Predictions of a model fitted to DFT for real and hypothetical materials (not first-principles results)

compound  symmetry  system  method  ionization potential (IP) [eV]
B3 Co1 La1 O7  Cmme  (110) face, from the bulk band edges  ML-r2SCAN+U  6.33